About these data: all values are estimated by a machine-learned model of the named method and are neither calculated nor measured. Some random noise has been added.

If you need the association energy (energy released on pairing, with all species neutral) for ZnTe (F-43m) containing O occupying one Te site and a vacancy on the Te sublattice as nearest neighbours, surrogate HSE06 gives about 0.2 eV.
For the binding energy (separated minus paired, all defects neutral) for an extra C atom on the monolayer and a single Ta adatom on neighbouring sites in monolayer MoSe2, the surrogate HSE06 value is 0.8 eV.
When the Se-on-O substitution paired with an interstitial Mn atom at nearest-neighbour distance in LaAlO3 is treated with surrogate HSE06, the pair binding strength (energy by which the neutral pair lies below its separate neutral constituents) is about 0.4 eV.
Checked the surrogate HSE06 pair binding strength (energy by which the neutral pair lies below its separate neutral constituents) for Cl substituting for As as a nearest neighbour of the V_Al defect in AlAs and got about 3.93 eV.
As for a pair of adjacent defects in GaSb comprising vanadium substituting for Ga and Li on the Ga sublattice, the pairing energy (isolated neutral defects minus neutral pair, positive if bound) with surrogate HSE06 comes out at about 1.4 eV.
Going by surrogate HSE06, the neutral-pair binding energy (positive when the pair is more stable than its separate neutral parts) for the 1NN complex of P substituting for W with Te substituting for Se in WSe2 (P63/mmc) should be 0.73 eV.
Evaluating the binding energy (cost of moving the two defects far apart, all species neutral) for a complex of Sn occupying one Ge site and the Ti_Ge substitutional defect at nearest-neighbour separation in rutile GeO2 with surrogate HSE06 gives 0.7 eV.
Within the surrogate HSE06 approximation, the neutral-state binding energy for a complex of the V_Al defect and one Cl atom in an interstitial position at nearest-neighbour separation in Al2O3 (C2/m) takes the value 7.0 eV.
Note that the surrogate HSE06 pairing energy (isolated neutral defects minus neutral pair, positive if bound) for 4H-SiC containing a single P atom replacing C and the S_C substitutional defect as nearest neighbours is 1.4 eV.
The surrogate HSE06 prediction for the defect-defect binding energy of As substituting for Te adjacent to substitutional Cr on the Cd site in zinc-blende CdTe (remark: all defects neutral) is about 1.69 eV.
Checked the surrogate HSE06 binding energy (drop in energy from two distant neutral defects to one neutral pair) for the V_O defect directly beside substitutional Ag on the Ge site in quartz-type GeO2 and got about 3.62 eV.
In the case of a defect pair in SnO (P4/nmm) with an interstitial vanadium atom next to C occupying one Sn site, the complex binding energy (sum of the two neutral formation energies minus that of the neutral pair) from surrogate HSE06 is about 1.3 eV.
Surrogate HSE06 neutral binding energy (referenced to the two isolated neutral defects, positive if pairing is favoured) for a defect pair in C (Fd-3m) with the Ag interstitial next to the W_i defect: 4.72 eV.
Going by surrogate HSE06, the pairwise binding energy for BN (F-43m) with Co at an interstitial site sitting right next to Y substituting for B (remark: all defects neutral) should be 1.1 eV.
At the surrogate HSE06 level, the neutral complex binding energy for N occupying one O site with Sb at a site normally held by La as its nearest neighbour in LaAlO3 (R-3c) is 3.88 eV.
With the surrogate HSE06 functional, the pair stabilization energy (energy saved by combining two neutral defects into a neutral complex) for the nearest-neighbour pair of the Ag_i defect and one Mo atom in place of a host In atom in zinc-blende InP works out to 0.3 eV.
